Estimated by a model fitted to DFT

ML-predicted HSE06 run on HfO2 in Pca21, interstitial H next to interstitial Hf finished: binding energy Eb (neutral pair from neutral constituents, energy released on pairing) = 2.97 eV